Predictions of a model fitted to DFT for materials that may not exist:

| Formula | Symmetry | Theory | Remark | Predicted least direct gap with spin-orbit coupling [eV] |
|---|---|---|---|---|
| BiAlGeO₅ | #55 | ML-HSE06 | - | 3.17 |
| NaCaB5O9 | P21/c | ML-r²SCAN | - | 6.13 |
| K₂GeSi₆O₁₅ | #2 | ML-HSE06 | - | 6.76 |
| RuSeCl | #4 | ML-HSE06 | - | 1.38 |
| Rb₃SnF₇ | #127 | ML-HSE06 | - | 6.24 |
| PbErO2Br | I4mm | ML-r2SCAN+rVV10 | 4f levels left out | 3.04 |
| RaNb₂F₁₂ | #12 | ML-r²SCAN | - | 5.83 |
| K₁₂Sn₃PbI₂₈ | #127 | ML-HSE06 | - | 1.16 |
| ordered KBr₀.₅Cl₀.₅ | #166 | ML-r2SCAN+rVV10 | - | 5.04 |
| Bi₂S₂Se | #160 | ML-r2SCAN+rVV10 | - | 0.36 |
| LiBaSb | #62 | ML-r²SCAN | - | 0.82 |
| diantimony tritelluride (Sb₂Te₃) | #15 | ML-HSE06 | - | 0.47 |
| Cu8In7VSe8S8 | C2 | ML-HSE06 | - | 1.04 |
| Rb2OsO2F4 | P-1 | ML-r²SCAN | - | 1.63 |
| C₇H₁₄BiClO₂S₂ | #1 | ML-r2SCAN+rVV10 | - | 3.17 |
| Y2Mg4FeBiS10 | P21/c | ML-HSE06 | - | 1.87 |
| MnSn3Cl8 | R-3m | ML-r2SCAN+rVV10 | - | 2.81 |
| Sr2MgSb2 | Cmc21 | ML-HSE06 | - | 1.38 |
| Ca₃PbBr₄F₄ | #99 | ML-r2SCAN+rVV10 | - | 3.76 |
| wurtz-stannite Li₂CdGeO₄ | - | ML-HSE06 | - | 4.29 |
| NaCrUO6(NO3) | P21/c | ML-HSE06 | - | 3.86 |
| MgRu₂S₄ | #58 | ML-GW (G₀W₀@r2SCAN) | - | 1.00 |
| Pb₄ScTa₃O₁₃ | #160 | ML-HSE06 | - | 3.00 |
| C₇H₁₄BiNiO₂Se₂ | #4 | ML-r2SCAN+rVV10 | - | 1.37 |
| Fr₂Se₅ | #12 | ML-GW (G₀W₀@r2SCAN) | - | 1.92 |
| Tl₃La₂PrS₆ | #12 | ML-HSE06 | 4f levels left out | 2.80 |
| K₉PaNb₂O₁₂ | #186 | ML-r²SCAN | - | 3.58 |
| GaSi4AgAs2Se7 | C2/m | ML-HSE06 | - | 1.44 |
| KTlPdCl₄ | #47 | ML-r2SCAN+rVV10 | - | 1.42 |
| Sn₇PbBr₈ | #166 | ML-r2SCAN+rVV10 | - | 0.73 |
| FrAsO₂ | #164 | ML-HSE06 | - | 4.77 |
| Fr₂LiGaP₂ | #72 | ML-HSE06 | - | 1.85 |